Surrogate-model predictions

With surrogate HSE06, we obtain for the nearest-neighbour configuration of an interstitial H atom and Ti on the Hf sublattice in ferroelectric orthorhombic HfO2 a binding energy with the Fermi level at the conduction band's bottom of -0.02 eV.
Calculations on interstitial Mn next to interstitial O in α-Al2O3 with surrogate HSE06 yield a binding energy when E_F lies at mid-gap of 1.84 eV.
With ML-predicted HSE06, we obtain for a single Si atom replacing Zr with a single Li interstitial as its nearest neighbour in Hf0.5Zr0.5O2 in hafnia's polar orthorhombic form, with Hf and Zr in alternate (001) planes a binding energy in the neutral charge state of 1.14 eV.
Calculations on a pair made of Hf on the Si site and vanadium in an interstitial position in α-quartz silicon(IV) oxide in P3₂21, #154 with ML-predicted HSE06 yield an E_bind (p-type limit, E_F = E_v, energy released on pairing) of 0.23 eV.
With surrogate HSE06, we obtain for a nearest-neighbor pair of a Cl interstitial and B replacing a C atom in 4H-SiC in P63mc a fixed-charge binding energy (q = 0) of 1.45 eV.
With surrogate HSE06, we obtain for Sc at a Ga site next to Se at a N site in α-GaN a charge-neutral pair binding energy of -0.03 eV.
With estimated HSE06, we obtain for Na on Si's site next to Se on Si's site in diamond cubic Si in Fd-3m a binding energy in the neutral charge state of 2.29 eV.
Calculations on zinc on the aluminum site beside a molybdenum atom occupying an aluminum site in wurtzite AlN with ML-HSE06 yield a complex binding energy for total charge -2 of -0.4 eV.